Approximate values: calculated results with some random noise added.

The E(interstitial at interface) − E(main interface site) that approximate HSE06 assigns to Cu as an interstitial at the interface of In0.5Al0.5As on InP(001) (1.43×10¹⁴ per cm²) is about -0.03 eV.
For the total energy with the impurity replacing In in the fourth atomic layer of In₀.₅Ga₀.₅As minus that with it at the main interface site of an interfacial Cd impurity occupying the Al, Ga or In site in the In₀.₅Al₀.₅As-on-In₀.₅Ga₀.₅As(001) heterostructure (1.44×10¹⁴ per cm²), approximate r2SCAN yields about 0.1 eV.
For the energy at the In site in bulk In₀.₅Ga₀.₅As relative to the main interface site of B in place of Ga or In at the interface of In0.5Ga0.5As on InP(001) (1.43×10¹⁴ per cm²), approximate r2SCAN yields 0.3 eV.
The short answer is that the approximate HSE06 energy at the Ga site in bulk In₀.₂₅Ga₀.₇₅N relative to the main interface site for substitutional Be on the Ga or In site at the In₀.₂₅Ga₀.₇₅N/GaN(0001) heterointerface (2.85×10¹⁴ per cm²) is about -0.1 eV.
According to approximate r2SCAN, the energy with respect to the main interfacial site when replacing antimony in the first atomic layer of GaSb for substitutional Se on the Sb site at the InAs/GaSb(001) interface (1.33×10¹⁴ per cm²) equals about -0.05 eV.
The ΔE (replacing Si in Si₀.₂₅Ge₀.₇₅ atomic layer 6, with respect to the main interface site) for substitutional Ga on Ge or Si sites at the Ge/Si₀.₂₅Ge₀.₇₅(001) interface (1.59×10¹⁴ per cm²) (remark: the alloy is an ordered stand-in), according to approximate r2SCAN, is 0.15 eV.
